Machine-learning estimates, not calculations

Cr3C(010) on zinc oxide (10-10) was studied in ML-predicted r2SCAN+rVV10 (remark: this method failed a lab check: work of separation), where its work of separation equals 2.91 J/m².